crystal  symmetry  functional  result
Mg3ZnO4  Pm-3m, no. 221  ML-DFT-r2SCAN  hole eff. mass 0.87 m0
Bi2Ge3O9  P6_3/m, no. 176  an ML model of a calculation of effective masses (r²SCAN on HSE06's structure, without spin-orbit coupling)  direction-averaged hole mass 1.64 m0
Sr2Mn(HPO4)2(H2PO4)2  P2_1/c, no. 14  ML-r²SCAN+U  hole eff. mass 27.2 m0
CdFe2Te4  P2_1, no. 4  ML-DFT-r2SCAN  hole eff. mass 1.12 m0
Mg4As2O9  P-3c1  ML-DFT-r2SCAN  hole eff. mass 4.5 m0
InYAl2O6  C2/c, no. 15  ML-DFT-r2SCAN  hole eff. mass 2.69 m0
N23H16  P-1, no. 2  ML-r²SCAN+rVV10  hole eff. mass 16.0 m0
KTlRuF6  P21/c  ML-DFT-r2SCAN  hole eff. mass 25.3 m0
HgGa4Sb4Te  Imm2  ML-r²SCAN+rVV10  hole eff. mass 0.290 m0
MgUMnGe2I5  R-3m, no. 166  ML-r²SCAN+rVV10  hole eff. mass 3.5 m0
RhAcF5  Immm, no. 71  ML-DFT-r2SCAN  hole eff. mass 3.07 m0
Mg4Nb6O19  I23, no. 197  ML-r²SCAN+rVV10  hole eff. mass 4.8 m0
Ca15TiV10O42  P1, no. 1  ML-r²SCAN+U  hole eff. mass 16.8 m0
Ba2SF2  Ibam, no. 72  ML-DFT-r2SCAN  hole eff. mass 2.35 m0
C13H15Cl2YO3Ru  P-1, no. 2  ML-r²SCAN+rVV10  hole eff. mass 21.5 m0
C4H10Cl2Se2Zn  P21/c  ML-r²SCAN+rVV10  hole eff. mass 4.0 m0
CsSc(SeO3)2  P63mc  ML-r²SCAN+rVV10  hole eff. mass 3.16 m0
LaCuO2  P2_1/m, no. 11  ML-r²SCAN+rVV10  hole eff. mass 3.5 m0
Li3Mn2US6  C2/m, no. 12  ML-DFT-r2SCAN  hole eff. mass 2.67 m0
AgAs15  P-1, no. 2  ML-r²SCAN+rVV10  hole eff. mass 0.71 m0
Gd9NpCdMoO18  P6_3/m, no. 176  ML-DFT-r2SCAN  hole eff. mass 16.6 m0
Ag4O2N2S  Pna2_1, no. 33  ML-r²SCAN+U  hole eff. mass 1.29 m0
Li2BeSiSe4  I-4, no. 82  ML-r²SCAN, averaged at 300 K, over all directions  direction-averaged hole mass 0.80 m0
ScInTeS  R3m, no. 160  ML-r²SCAN+rVV10  hole eff. mass 0.281 m0